Neural-network predictions for materials that may not exist (not first-principles results)

- Mn8Ba8O23 (Amm2): ML-r2SCAN+U and HSE06 ε_∞ 4.51